Estimated by a model fitted to DFT

{"formula": "Y3Al5O12 (yttrium aluminum oxide)", "sg": "Ia-3d", "case": "migration of the Ba interstitial, garnet, q=+2", "xc": "ML-r2SCAN", "migration barrier [eV]": 1.46}
{"formula": "diamond (C)", "case": "Si-Be pair (Si_C–Be_i)", "xc": "surrogate HSE06", "E_bind (neutral defects, positive if bound) [eV]": 0.08}
{"formula": "diamond cubic Si", "sg": "Fd-3m", "case": "Co on Si's site next to interstitial Si", "xc": "ML-HSE06", "E_bind (Co_Si^{0} + Si_i^{+} -> (Co_Si–Si_i)^{+}, positive if bound) [eV]": 2.4}
{"formula": "HfZrO4", "sg": "Pc", "case": "Ca on Hf's site next to Na on Zr's site, an ordered alloy", "xc": "surrogate HSE06", "remark": "shallow levels aren't counted", "transition level ε(-/3-) measured down from the CBM [eV]": 4.05}
{"formula": "β-Ga2O3", "sg": "C2/m", "case": "vacancy-Be pair (Va_O–Be_i)", "xc": "ML-estimated HSE06", "E_bind (Va_O^{0} + Be_i^{2+} -> (Va_O–Be_i)^{2+}, positive if bound) [eV]": 0.31}
{"formula": "rutile SnO2", "sg": "P42/mnm", "case": "As on O's site next to Nb on Sn's site", "xc": "estimated HSE06", "remark": "shallow levels aren't counted", "transition level ε(+/0) measured from the VBM [eV]": 1.7}
{"formula": "Al2O3 (aluminum oxide)", "sg": "C2/m", "case": "migration of the Cu interstitial, θ-phase, q=+2", "xc": "estimated r2SCAN", "migration barrier [eV]": 0.32}
{"formula": "InGaZnO4", "sg": "P2/m", "case": "Sn on Ga's site next to interstitial K, an ordered alloy", "xc": "surrogate HSE06", "E_bind (neutral defects, positive if bound) [eV]": -0.37}